Properties predicted by machine learning for known or invented materials.

Calculations on Rb3Au3Bi2 [R-3m] with ML-r²SCAN+rVV10 yield a predicted energy band gap of 1.20 eV.
With ML-r2SCAN, we obtain for the iron scandium nitride FeScN<sub>2</sub> [R-3m, #166] (remark: without LO-TO splitting) an ω<sub>max</sub>(Γ) of 627 cm-1.